Q: What does ML-r2SCAN meta-GGA give for amorphous Ge87Mg8Sc5 oxynitride with 6% N (remark: a learned potential made the glass)?
A: The ΔE_f is -2.10 eV/atom.

Task: estimate the ML-r2SCAN+rVV10 with HSE06 band edges result for the Y(10-10)/1L-PbI2 contact (remark: this method failed a lab check).
Answer: n-type Schottky barrier height 1.19 eV

Task: estimate the ML-HSE06 hybrid DFT result for Ac2WO6 [Immm].
Answer: estimated energy band gap 4.27 eV

Q: What does ML-r2SCAN meta-GGA give for an AuCu/a-Al2O3 stack (remark: a learned potential made the glass; this method failed a lab check)?
A: The effective gate work function φ_m,eff is 4.58 eV.

Q: What does ML-r2SCAN+rVV10 with HSE06 band edges give for V3Si(111) on SnSe(010) [Cmcm] (remark: this method failed a lab check)?
A: The n-type Schottky barrier height is 0.00 eV.

Q: What does ML-r2SCAN+rVV10 give for two-layer Ta3SnGe6 (remark: this method failed a lab check)?
A: The energy per unit area required to separate the layers is 0.414 J/m².

Q: What does ML-r2SCAN+U give for Al6Ni5MoO18(01-1) [P1] (from the bulk band edges)?
A: The ionization energy is 6.37 eV.

Task: estimate the ML-HSE06 + spin-orbit coupling result for the junction between In0.25Ga0.75As0.3125Sb0.6875 and In0.5Ga0.5As on InAs0.9375Sb0.0625(110) (remark: this method failed a lab check).
Answer: valence band step from In0.5Ga0.5As to In0.25Ga0.75As0.3125Sb0.6875 0.34 eV

Task: estimate the ML-r2SCAN+rVV10 result for NbSe2Br2 [C2/m] (at 300 K).
Answer: k_L (no isotope scattering) 3.8 W/(m K)

Task: estimate the ML-r2SCAN+rVV10 result for CaYInCl6(11-26) [P-31c].
Answer: ionization energy 6.56 eV

Q: What does ML-HSE06 hybrid DFT give for CsTbO2 [R-3m]?
A: The clamped-ion dielectric permittivity ε(∞) is 3.64.

Q: What does ML-r2SCAN+rVV10 give for amorphous Al72Mo28 oxide (remark: a learned potential made the glass)?
A: The mass per unit volume is 4.11 g/cm3.

Q: What does ML-GW (G₀W₀@r2SCAN) give for LiGe3AsTe5 [Cm]?
A: The estimated energy band gap is 0.72 eV.

Task: estimate the ML-r2SCAN meta-GGA result for Cu2B2Te3Se [C2].
Answer: r2SCAN-BTE orientationally averaged lattice thermal conductivity at 300 K in the isotopically pure limit 8.9 W/(m K)

Q: What does ML-RPBE give for the (111) surface of Ta4Co2C [Fd-3m]?
A: The OH adsorption energy using the revised PBE functional of Hammer, Hansen and Nørskov is -1.72 eV.

Task: estimate the ML-r2SCAN meta-GGA result for Ti3Mn2Zn2GaRh8 [P1].
Answer: estimated energy band gap 0.00 eV

Q: What does ML-r2SCAN meta-GGA give for BaSrCu2O2Se2 [P3m1] (remark: without LO-TO splitting)?
A: The top zone-centre optical mode is 571 cm⁻¹.

Q: What does ML-r2SCAN meta-GGA give for Hf2IrTe2 [R-3m]?
A: The ω_p is 3.15 eV.

Q: What does ML-r2SCAN with HSE06 band edges give for Ta5B6 on SiGe(001) (remark: this method failed a lab check)?
A: The n-type Schottky barrier height is 0.71 eV.

Task: estimate the ML-r2SCAN meta-GGA result for an AgTi/a-HfO2 stack (remark: a learned potential made the glass; this method failed a lab check).
Answer: effective gate work function φ_m,eff 3.63 eV

Q: What does ML-r2SCAN meta-GGA give for Zr3Fe4Ge4(101) [Immm]?
A: The work function is 3.67 eV.

Q: What does ML-r2SCAN+rVV10 give for a film of MgAl2Se4(0001) on SrHfO3(010) (remark: this method failed a lab check)?
A: The work per unit area to separate the interface into two free surfaces is 0.40 J/m².

Q: What does ML-r2SCAN+rVV10 give for a film of ferroelectric orthorhombic HfO2(100) on ScAl3(111) (remark: this method failed a lab check)?
A: The work per unit area to separate the interface into two free surfaces is 1.86 J/m².

Q: What does ML-r2SCAN meta-GGA give for Li4Ca2ZnSi2N6 [C2/m]?
A: The r2SCAN-BTE orientationally averaged lattice thermal conductivity at 300 K in the isotopically pure limit is 6.1 W/(m K).

Q: What does ML-r2SCAN meta-GGA give for CaHfThZn17Ru3 [P-3m1]?
A: The formation energy from the elements is -0.24 eV/atom.

Task: estimate the ML-HSE06 hybrid DFT result for RbW3O7F5 [C2/m].
Answer: estimated energy band gap 4.05 eV

Task: estimate the ML-r2SCAN meta-GGA result for Ga4SiSb2Te [I-4] (temperature: 300).
Answer: r2SCAN-BTE orientationally averaged lattice thermal conductivity at 300 K in the isotopically pure limit 13.1 W/(m K)

Task: estimate the ML-r2SCAN meta-GGA result for PrLaNi4 [F-43m].
Answer: formation energy from the elements -0.25 eV/atom

Task: estimate the ML-PBE0 result for PmSc3O6 [Ia-3] (remark: without LO-TO splitting).
Answer: top zone-centre optical mode 656 cm⁻¹

Task: estimate the ML-r2SCAN meta-GGA result for SrMg5P4 [P-3m1] (remark: without LO-TO splitting).
Answer: top zone-centre optical mode 354 cm⁻¹

Q: What does ML-r2SCAN with HSE06's shift give for amorphous As30Sr20Ge6Te44 (remark: a learned potential made the glass; this method failed a lab check)?
A: The estimated Tauc gap is 1.07 eV.

Q: What does ML-HSE06 + spin-orbit coupling give for the junction between In0.8125Al0.125Ga0.0625P and In0.8125Ga0.1875As0.375P0.625 on Ge(110) (remark: this method failed a lab check)?
A: The conduction band step from In0.8125Al0.125Ga0.0625P to In0.8125Ga0.1875As0.375P0.625 is -0.27 eV.